Nb2NiMn (Fm-3m)
functional: ML-r²SCAN
lowest plasmon energy: 14.0 eV